Machine-learning estimates, not calculations

compound; symmetry; system; theory; remark; result
tetragonal SrTiO3; I4/mcm; Fe_Ti-La_Sr pair; ML-estimated HSE06; shallow levels aren't counted; transition level above valence band (+3/+2) 0.34 eV
AlAs; F-43m; -2 state of diffusing S interstitials, zinc-blende; surrogate r2SCAN; -; migration energy 1.35 eV
monoclinic HfO2; P21/c; complex of a La_Hf substitution and a F atom at an interstitial site; ML-HSE06; -; neutral binding energy 1.79 eV
monoclinic ZrO2; -; interstitial Mn and Ba occupying one Zr site side by side; estimated HSE06; shallow levels aren't counted; E_C − ε(+3/+2) 4.48 eV
HfZrO4; Pc; Ag on Zr's site next to interstitial Zr, an ordered alloy; ML-HSE06; shallow levels aren't counted; transition level below conduction band (-2/-3) 0.61 eV
SiC; -; P interstitial [0], 3C; ML-predicted HSE06; -; rate-limiting migration barrier 1.65 eV
zinc-blende ZnSe; -; La_Zn with a neighbouring V_Zn in the -1 charge state; ML-r2SCAN; -; kinetic barrier to long-range diffusion 1.84 eV
fluorite CeO2; -; Si on O's site next to interstitial Li; surrogate HSE06; shallow levels aren't counted; position of the 0/-1 level above the VBM 2.67 eV
bulk 2H-WSe2; -; nearest-neighbor pair of a K atom at an interstitial site and Al substituting for W; ML-HSE06; shallow levels aren't counted; thermodynamic -1/-2 level above the valence band 0.62 eV
h-BN; P63/mmc; one C atom in place of a host N atom immediately neighbouring Si on the B sublattice; surrogate HSE06; shallow levels aren't counted; transition level below conduction band (0/-1) 0.62 eV
c-In2O3; -; 1NN complex of one Ca atom in place of a host In atom with the Be_In substitutional defect; estimated HSE06; -; binding energy at E_F = the host's own trapped hole's level 1.06 eV
cubic BAs; -; one Al atom in place of a host B atom directly beside the P-on-B substitution; estimated HSE06; -; binding energy (positive if they attract) (between neutral defects) 0.13 eV